# Properties predicted by machine learning for possibly hypothetical materials (not first-principles results)

ML-r2SCAN gives Mg<sub>2</sub>Rh<sub>2</sub>Hg (space group No. 63) a volume-normalised absorption cross-section of a small spherical particle in water over 700–1350 nm of 5.4 μm²/μm³.
ML-r2SCAN+rVV10 gives I41/amd MoB(001) on R-3m CaUO4(11-20) an interface dipole potential of 0.7 eV.
ML-r2SCAN predicts that Lu<sub>6</sub>PSe<sub>5</sub> (space group No. 12) has a universal anisotropy factor A<sub>U</sub> of 1.3.
ML-r2SCAN+U+rVV10 shifted to the HSE06 gap gives (CO<sub>4</sub>)<sub>2</sub>Bi(CO<sub>3</sub>)Cl<sub>5</sub> (space group No. 62) a birefringence (λ = 589 nm) of 0.16.
ML-r2SCAN predicts that LuIrO<sub>4</sub> (space group No. 15) has a maximum phonon gap of 25 1/cm.
ML-r2SCAN with HSE06 band edges predicts that Se vacancy in Mg5Cu6Si5Ag4Se20 (space group P222) (in the growth that favours it most) (remark: further charges may be stable) has a charge-state 0 formation energy (E<sub>F</sub> at the VB maximum) of 1.8 eV.
ML-r2SCAN predicts that Ba3LaSn11Pt6 (space group C2) has a root-mean-square Fermi velocity of 4.0 ×10⁵ m/s.
ML-HSE06 predicts that Zn<sub>4</sub>Fe<sub>3</sub>Al<sub>5</sub>O<sub>16</sub> (space group No. 155) has an estimated minimum direct band gap of 3.7 eV.
ML-r2SCAN+rVV10 gives Hf<sub>2</sub>RuS<sub>6</sub> (space group No. 148) an E<sub>coh</sub> of 5.5 eV atom⁻¹.
ML-r2SCAN+rVV10 gives Si<sub>9</sub>Sn<sub>4</sub>Ge<sub>3</sub>O<sub>16</sub> (space group No. 6) a m<sub>dh</sub>* of 1.7 m_0.
ML-r2SCAN predicts that Y<sub>4</sub>Sc (space group No. 139) has an elastic stiffness C12 of 12 GPa.
ML-r2SCAN predicts that Hf<sub>5</sub>AuRh<sub>6</sub> (space group No. 65) has a ΔH<sub>f</sub> (incl. SOC) of -0.9 eV atom⁻¹.
ML-r2SCAN gives Ba<sub>3</sub>YSn<sub>4</sub> (space group No. 123) a solar absorptance α<sub>s</sub> (opaque) of 48 %.
ML-r2SCAN predicts that MgNi<sub>4</sub>Al<sub>3</sub> (space group No. 123) has a volume-normalised absorption cross-section of a small spherical particle in water over 700–1350 nm of 8.3 μm²/μm³.
ML-PBEsol gives Co<sub>2</sub>CuAg<sub>10</sub>Au<sub>5</sub>Se<sub>9</sub> (space group No. 2) a Fermi-level density of states of 0.20 per eV per atom.
ML-r2SCAN predicts that Mg<sub>8</sub>Zn<sub>2</sub>Ge<sub>3</sub>Au<sub>3</sub> (space group No. 25) has a ratio of bulk modulus to shear modulus of 2.2.
ML-r2SCAN predicts that LaMgIn6 (space group P4/mmm) has an interband ε<sub>2</sub> at 2 eV of 19.
ML-r2SCAN predicts that CaFe<sub>4</sub>Ag (space group No. 51) has a solar absorptance α<sub>s</sub> (opaque) of 39 %.
ML-r2SCAN gives Li<sub>3</sub>TaO<sub>4</sub> (space group No. 13) (at 300 K) a percentage share of four-phonon interactions in the scattering of heat-conducting phonons of 10.
ML-r2SCAN gives MoMnNi<sub>6</sub> (space group No. 25) an imaginary permittivity ε″ at 633 nm of 40.
ML-r2SCAN+rVV10 predicts that FeSc<sub>3</sub>O<sub>6</sub> (space group No. 33) has a κ<sub>L</sub>,min of 1.9 W/m-K.
ML-r2SCAN predicts that MgSbF5 (space group Cc) has an estimated direct gap E<sub>g</sub>,dir with spin-orbit coupling included of 5.2 eV.
ML-r2SCAN + spin-orbit coupling predicts that TaSbO<sub>4</sub> (space group No. 2) has a r2SCAN E<sub>g</sub> w/ SOC of 3.0 eV.
ML-r2SCAN predicts that Tb3Dy3Zn8Sn8 (space group Immm) has a minimum plasma frequency of 2.2 eV.